| compound | functional | remark | mass density ρm [g/cm3] |
|---|---|---|---|
| Sc0.33Al0.29Ti0.22Ta0.16O1.77 glass | ML-r²SCAN+rVV10 | a learned potential made the glass | 4.61 |
| Sn0.47In0.32Zr0.12Zn0.09O1.75 glass | ML-r²SCAN+rVV10 | a learned potential made the glass | 6.47 |
| Sb0.09Te0.47Se0.44 glass | ML-r²SCAN+rVV10 | a learned potential made the glass | 5.29 |
| Ba0.47Si0.38Sn0.15O1.53 glass | ML-r²SCAN+rVV10 | a learned potential made the glass | 4.64 |
| Si0.51Bi0.41Zr0.08O1.79 glass | ML-r²SCAN+rVV10 | a learned potential made the glass | 5.44 |
| La0.59Al0.41O1.5 glass | ML-r²SCAN+rVV10 | a learned potential made the glass | 5.23 |
| Sn0.11Sb0.04Te0.22Se0.63 glass | ML-r²SCAN+rVV10 | a learned potential made the glass | 4.98 |
| silicon boron oxynitride glass (B/(Si+B) = 0.08, N/(N+O) = 0.17) | ML-r²SCAN+rVV10 | a learned potential made the glass | 2.31 |
| silicon yttrium oxynitride glass (Y/(Si+Y) = 0.16, N/(N+O) = 0.38) | ML-r²SCAN+rVV10 | a learned potential made the glass | 3.12 |
| Ta0.69Ti0.27Zr0.04O2.34 glass | ML-r²SCAN+rVV10 | a learned potential made the glass | 6.71 |
| amorphous La79Al11Bi10 oxide | ML-r²SCAN+rVV10 | a learned potential made the glass | 6.28 |
| Sr0.88Ti0.12O1.12 glass | ML-r²SCAN+rVV10 | a learned potential made the glass | 4.36 |
| Ti0.44Ge0.21Sb0.1Se0.25 glass | ML-r²SCAN+rVV10 | a learned potential made the glass | 5.27 |
| La0.65Si0.15Te0.2 glass | ML-r2SCAN | a learned potential made the glass | 5.99 |
| Si0.56P0.28Mg0.16O1.98 glass | ML-r²SCAN+rVV10 | a learned potential made the glass | 2.39 |
| amorphous B65Si25Sc10 oxynitride with 49% N | ML-r²SCAN+rVV10 | a learned potential made the glass | 2.37 |